| Formula | Symmetry | Case | Method | Remark | Result |
|---|---|---|---|---|---|
| orthorhombic HZnF₄ | Cmc2₁ | nitrogen on the hydrogen site (N_H), at the defect's most favorable μ limit | ML-r2SCAN with HSE06 band edges | further charges may be stable | E_form (EF at midgap) 2.3 eV |
| In3Fe4Cu3Hg2Se2S2 | Cmc21 | Cu and Hg on each other's sites, charge: 0 | ML-r2SCAN | - | formation energy of a close antisite pair 0.4 eV |
| non-crystalline Ge₁₀Si₁₅As₃₃Se₄₂ | - | - | ML-r2SCAN+D3 | a learned potential made the glass | E_form -0.1 eV atom⁻¹ |
| non-crystalline Si₀.₅₄Ca₀.₄₆O₀.₆₆₁N₀.₅₈₆ | - | - | ML-r2SCAN+rVV10 | a learned potential made the glass | Young's modulus (Y) 109 GPa |
| film of CuAl (001) [C2/m] on MgGeP₂ (110) [I-42d] | - | - | ML-r2SCAN+rVV10 with HSE06 band edges | this method failed a lab check | n-type SBH 0.9 eV |
| BaZrO₃/PbSnO₃ heterojunction grown on BaTi₀.₂₅Ge₀.₇₅O₃(001) | - | - | an ML model of a dielectric-dependent hybrid+SOC | this method failed a lab check | CBO (PbSnO₃ relative to BaZrO₃) -1.2 eV |
| MgGa2TiO6 | P-3m1 | - | ML-r2SCAN | - | predicted Eg 2.6 eV |
| monoclinic Ti₅Ag₂O₁₁ | P2₁/m | (100) surface plane | ML-r2SCAN+U | - | ionisation energy 6.1 eV |
| tetragonal WCuBa₂O₆ | P-4m2 | - | ML-HSE06 | - | predicted Eg 3.4 eV |
| triclinic CoZn₂V₂Ca₄O₁₂ | P1 | - | ML-r2SCAN+U, with HSE06's ε∞ | - | ε(0) 24 |
| tetragonal CuKTe₂ | P4/nmm | - | ML-HSE06 | - | predicted Eg 0.0 eV |
| monoclinic V₁₆Mg₉O₂₅ | C2/m | - | ML-r2SCAN+U | - | G-modulus 116 GPa |
| trigonal Y₄Sr₃S₈ | P-31m | - | ML-r2SCAN | - | bulk modulus B0 66 GPa |
| Ca12AlInNi16Sn2 | I4/mmm | - | ML-r2SCAN | - | predicted Eg 0.0 eV |
| Ru (0001)–single-layer PtS₂ interface | - | - | ML-r2SCAN+rVV10 | - | unrelaxed separation energy per unit area 2.0 J/m^2 |
| Fm-3m Cu(110) on P41212 TeO2(100) | - | - | ML-r2SCAN+rVV10 with HSE06 band edges | this method failed a lab check | n-type SBH 1.6 eV |
| hexagonal Nb | P6₃/mmc | isolated La solute atom | ML-r2SCAN | - | heat of solution with respect to the pure elemental solute 2.0 eV |
| triclinic GaAg₉S₆ | P1 | - | ML-HSE06 with spin-orbit coupling where it matters, averaged at 300 K, over all directions | - | ⟨mh*⟩ (HSE06) 1.3 mₑ |
| Cr2InPb | P63/mmc | (10-10) surface | ML-RPBE | - | Ead of O using RPBE -0.6 eV |
| GaN channel with an amorphous Ba₀.₉Hf₀.₁O₀.₆₇P₀.₂₉ dielectric | - | - | ML-r2SCAN with hybrid band edges | a learned potential made the glass; this method failed a lab check | conduction band offset (CBO, Ba₀.₉Hf₀.₁O₀.₆₇P₀.₂₉ relative to GaN) 0.5 eV |
| NaSbO₃/KₓAg₁₋ₓTaO₃ (x = 0.5) heterojunction grown on BaTiO₃(001) | - | - | an ML model of a dielectric-dependent hybrid+SOC | this method failed a lab check | CBO (K₀.₅Ag₀.₅TaO₃ relative to NaSbO₃) 1.4 eV |
| orthorhombic SrY₄NiAsRh₂ | C222 | (510) surface plane | ML-RPBE | - | Ead of H using RPBE -0.7 eV |
| monoclinic Cs₂V₂SiW₂O₁₄ | P2₁ | - | ML-r2SCAN+U | - | electronic part of the relative permittivity (εel) 3.5 |
| non-crystalline Al₀.₅₄Zr₀.₄₆O₀.₆₉₂N₀.₆₉₂ | - | - | ML-r2SCAN+rVV10 | a learned potential made the glass | E_form -2.4 eV atom⁻¹ |